non-crystalline Ta$_{2}$O$_{5}$-WO$_{3}$ (molar ratio 61.3:38.7) was studied in ML-r2SCAN+rVV10 (remark: a learned potential made the glass), where its dens. equals 6.84 g cm⁻³. non-crystalline Al$_{2}$O$_{3}$-TiO$_{2}$-ZrO$_{2}$ (molar ratio 61.3:30.6:8.1) was studied in ML-r2SCAN with HSE06's shift (remark: a learned potential made the glass; this method failed a lab check), where its estimated Tauc band gap equals 4.37 eV. Ga$_{5}$Ag$_{3}$GeSb$_{4}$P$_{3}$ (space group Pmmm, #47) was studied in ML-r2SCAN+rVV10, where its compression modulus equals 66 GPa. Within ML-HSE, SrBa2O4 (space group P21/c) is found to have an estimated E$_{gap}$ of 4.35 eV. Within ML-r2SCAN and r2SCAN+rVV10, Cd$_{2}$Zn$_{2}$SeS$_{3}$ (space group C2, #5) is found to have a static dielectric constant of 9.0. ZrPd$_{2}$P$_{2}$ (space group I-43m, #217) was studied in ML-r²SCAN, where its estimated E$_{gap}$ equals 0.00 eV. Within ML-r²SCAN, La$_{2}$CuNiO$_{6}$ (space group C2/m, #12) is found to have a Drude plasma energy ħΩ_p of 2.11 eV. the β-Al$_{1.25}$Ga$_{0.75}$O$_{3}$/β-Al$_{0.5}$Ga$_{1.5}$O$_{3}$ heterojunction, strained to β-Al$_{0.75}$In$_{0.5}$Ga$_{0.75}$O$_{3}$ (001) was studied in an ML model of a dielectric-dependent hybrid with spin–orbit coupling (remark: this method failed a lab check), where its conduction band offset E$_{c}$(β-Al$_{0.5}$Ga$_{1.5}$O$_{3}$) − E$_{c}$(β-Al$_{1.25}$Ga$_{0.75}$O$_{3}$) equals -0.70 eV. Within ML-r²SCAN, a crystalline HfTi gate on amorphous ZrO$_{2}$, with 4.5 O/nm² at the interface (remark: a learned potential made the glass; this method failed a lab check) is found to have an effective work function of the metal on the dielectric of 3.49 eV. Within ML-r2SCAN+rVV10, C$_{17}$H$_{17}$BrN$_{2}$ (space group P-1, #2) is found to have an effective mass (holes) of 8.7 mₑ. Within ML-HSE, SrCaIn4Te8 (space group P1) is found to have a high-frequency dielectric constant ε$_{∞}$ of 7.45. the PbGeO$_{3}$/NaSbO$_{3}$ heterojunction, strained to LSAT (001) was studied in an ML model of a dielectric-dependent hybrid with spin–orbit coupling (remark: this method failed a lab check), where its conduction band offset E$_{c}$(NaSbO$_{3}$) − E$_{c}$(PbGeO$_{3}$) equals 0.99 eV.